Estimates, from a fitted model

For each compound: ML-estimated volume per atom [Å³]; ML-estimated heat of formation [eV/atom]; ML-estimated room-temperature thermal conductivity [W/mK]; ML-estimated melting point [K]
B2H10I2O2PbV8: 12.03 -0.63 2.59 1213
MnO6PbSi2: 12.64 -2.55 2.19 1330
Na2HClO: 16.01 -1.71 2.50 749
FeH2PbO2F3: 11.54 -1.82 1.83 773
Hf0.9Zr0.1Cr2: 15.12 -0.06 7.4 1993
AlF5H4O2Zn: 9.38 -2.29 2.08 678
CoH5C3BrO5: 11.46 -0.80 1.74 529
Na3OF: 13.72 -2.10 4.87 1209
C2La2Y: 23.1 -0.42 6.0 1756
BGe9H4O2S2: 18.80 -0.36 2.57 665
CaCdO9P2V: 12.04 -2.60 2.00 1427
NaO9Ru2Sr3: 13.03 -2.14 2.08 1568
SrFe(SiO3)2: 11.96 -2.95 3.13 1602
monoclinic BBa4CN5 (P2_1/c): 19.29 -0.96 1.67 1399
Cu2Ge6H4HgN4: 14.85 0.04 3.05 774
YBi24Fe41: 17.59 0.10 4.50 1179